Pm-3m YMg(110) on R-3 ZnSnF6(01-12) by ML-r2SCAN+rVV10 with HSE06 band edges (remark: this method failed a lab check) -> electron barrier 0.07 eV